# Surrogate-model predictions for possibly hypothetical materials

ML-DFT (r2SCAN) run on Sn6O [Cmmm] finished: estimated energy gap = 0.0 eV
ML-r²SCAN+rVV10 with HSE06 band edges run on orthorhombic MgTi2O5(110)/orthorhombic Rh2O3(100) finished: Ev(MgTi2O5) - Ev(Rh2O3) = -1.9 eV
ML-r²SCAN+rVV10 run on cubic TmMg(100)/bcc Mo(110) interface (remark: this method failed a lab check) finished: interface separation energy = 3.2 J/m²
ML-DFT (r2SCAN) run on Ni4Hg2Sn3 [I4/mmm] finished: shear modulus of elasticity = 25 GPa